Surrogate-model predictions

[ML-r2SCAN] SiC, Mg atom at an interstitial site, q = +2, 3C: diffusion barrier = 2.41 eV
[ML-predicted HSE06] ZrO2 in P21/c, interstitial Mn diffusion, monoclinic, charge 0: rate-limiting migration barrier = 2.57 eV
[estimated r2SCAN] Cu2O, Cr_i^+3, cuprite: migration enthalpy = 0.76 eV
[surrogate HSE06] Ga2O3, Re_Ga with a neighbouring V_Ga in the +1 charge state, β-phase: migration barrier = 3.08 eV
[estimated r2SCAN] rutile TiO2, Ti-site Re with an adjacent Ti vacancy in charge state -1: kinetic barrier to long-range diffusion = 2.45 eV
[estimated r2SCAN] rock-salt TiN, vacancy-mediated Zr_N (V_N partner): long-range migration barrier = 4.26 eV
[ML-predicted r2SCAN] wurtzite GaN, Zr_int, q = +4: rate-limiting migration barrier = 1.76 eV
[ML-r2SCAN] hexagonal La2O3, Nb on La moving with a neighbouring V_La, q = -3: diffusion barrier = 1.88 eV
[ML-r2SCAN] Si3N4, La in interstitial configuration with charge +1, β-phase: migration barrier = 0.37 eV
[estimated r2SCAN] zinc-blende InP, Ti atom at an interstitial site in the 0 charge state: migration barrier = 1.16 eV
[ML-r2SCAN] ZnSe, interstitial Cr atoms carrying total charge 0, zinc-blende: migration enthalpy = 0.56 eV
[ML-predicted r2SCAN] rhombohedral YOF, diffusing Si interstitials [+2]: rate-limiting migration barrier = 1.74 eV
[estimated r2SCAN] ZnS in F-43m, migration of interstitial tin, zinc-blende, charge +4: migration enthalpy = 1.94 eV
[ML-HSE06] AlAs in F-43m, Sb_i, q = 0, zinc-blende: long-range migration barrier = 0.83 eV
[ML-predicted r2SCAN] Al2O3 in R-3c, Bi(i), q = +3, corundum: long-range migration barrier = 2.8 eV
[ML-predicted r2SCAN] rock-salt TiC, vacancy-mediated vanadium diffusion on the titanium sublattice: migration barrier = 5.17 eV
[ML-HSE06] zinc blende boron arsenide in #216, vanadium hopping between interstitial positions, neutral charge state: migration barrier = 2.61 eV
[ML-predicted r2SCAN] garnet Y3Al5O12, substitutional C on the O sublattice diffusing with a O vacancy in charge state -2: migration barrier = 3.44 eV
[ML-r2SCAN] SiO2 in P3221, interstitially diffusing N carrying total charge +3, α-quartz: migration barrier = 1.36 eV
[estimated r2SCAN] ZnO, interstitially diffusing Ti in the +4 charge state, wurtzite: kinetic barrier to long-range diffusion = 1.42 eV
[surrogate r2SCAN] Si, interstitial Br atom in charge state -1, diamond-cubic: migration enthalpy = 1.07 eV
[estimated HSE06] CdTe in F-43m, I migration by the vacancy mechanism, zinc-blende, on Te's site, paired with a vacancy of Te, charge -1: activation energy for migration = 1.96 eV
[ML-estimated r2SCAN] In2O3, Br_O + V_O complex with charge +3, bixbyite: activation energy for migration = 2.2 eV
[surrogate r2SCAN] cubic BN, diffusing Br interstitials carrying total charge +1: migration barrier = 2.82 eV